At the ML-r²SCAN level, the (103) facet of Ba6Mn2Al2Sn2Se13 (space group I-42m) (from the bulk band edges) shows an ionization energy of 4.20 eV. At the ML-r²SCAN level, Sm4MgRh (space group F-43m) shows an energy of formation of -0.40 eV/atom. At the ML-HSE06 level, Li on Mg's site in MgTi2O2(PO4)2 (space group P21/c) (remark: further charges may be stable) shows a transition level above valence band (0/-1) of 1.01 eV. According to an ML model of a dielectric-dependent hybrid+SOC, the KTa0.5Sb0.5O3/KTa0.75Nb0.25O3 interface, pseudomorphic on KNbO3(001) (remark: this method failed a lab check) has an electron barrier from the first layer into the second of -1.15 eV. At the ML-r²SCAN+rVV10 level, single-layer α-In2Se3 (octahedral In down)/TiN(100) shows a unrelaxed work of separation of 1.04 J/m². At the ML-r²SCAN+rVV10 level, Sr3Cl2F4 (space group P4/nmm) shows a hole mass of 3.4 m_e. At the ML-r²SCAN with HSE06 band edges level, F_i in SrPbF6 (space group R-3) (remark: further charges may be stable) shows a transition level above valence band (+1/0) of 1.49 eV. At the ML model of a dielectric-dependent hybrid+SOC level, the Sr0.5Pb0.5Sn0.5Ti0.5O3/Sr0.5Pb0.5SnO3 interface, pseudomorphic on BiInO3(001) (remark: this method failed a lab check) shows a hole barrier from the first layer into the second of 0.24 eV. At the ML-r²SCAN level, crystalline WZrC2 on Al2O3 (remark: a learned potential made the glass; this method failed a lab check) shows an effective work function of 3.86 eV. According to ML-r²SCAN+rVV10 with HSE06 band edges, a film of SrCl2(110) [Fm-3m] on MgTe2(100) [Pa-3] has a valence offset (film less substrate) of -2.90 eV. At the ML-r²SCAN level, the (113) surface of Zr11Sb9 (space group P4/mmm) shows an adsorption energy of OH by r2SCAN of -2.38 eV. At the ML-r²SCAN+rVV10 level, ScSiSe (space group P4/nmm) shows an estimated band gap of 0.00 eV.